A fitted model's guesses for materials that may not exist:

compound  symmetry  functional  birefringence at 589 nm
Mn3NaCs2F12  P-1  ML-r2SCAN+U shifted to the HSE06 gap  0.06
AlTlP2S7  C2  ML-r2SCAN shifted to the HSE06 gap  0.16
ordered Ti0.5Hf0.5NiO3  R3  ML-r2SCAN+U shifted to the HSE06 gap  0.04
OsMn5Ta2Se8O7  P-1  ML-r2SCAN+U shifted to the HSE06 gap  0.8